Estimates, from a fitted model

Columns: ML-estimated static relative permittivity; ML-estimated rigidity modulus [gigapascals]; ML-estimated average atomic volume [Å³]; ML-estimated Debye temperature [K]; ML-estimated room-temperature thermal conductivity [W/(m K)]
silver monohydride is 16.7 19 11.3 233 3.47
Ca4TbIn3O10 is 16.5 55 13.8 428 2.03
KF0.5Cl0.5 is 5.3 12 25 273 3.88
Mn6V2Sn4O21 is 16.1 61 11.5 472 2.83
CaSn(GeO3)3 is 9.2 43 13.4 437 3.13
NaNbSO6 is 14.2 29 13.4 386 2.32
Ba3P2ZnO9 is 12.5 40 14.3 362 1.89
ZnGe2 is 24.7 33 20 297 24.0